trigonal Al$_{6}$NdLa$_{5}$O$_{18}$ (No. 150) by ML-r²SCAN → ε$_{s}$ 26.3
triclinic SnAu$_{2}$BaSeS$_{3}$ (No. 1) by ML-r2SCAN and r2SCAN+rVV10 → ε$_{s}$ 12.3
tetragonal LaBaSbO$_{5}$ (No. 139) by ML-HSE06 → ε$_{s}$ 20.2
triclinic Gd$_{11}$Tm$_{5}$O$_{24}$ (No. 1) by ML-r²SCAN → ε$_{s}$ 13.9